Compound; Space group; Theory; Electronic permittivity
CuAg2GeF8; P2/m; ML-r²SCAN; 2.68
Li7Ni2As3N8; I-4m2; ML-HSE; 5.31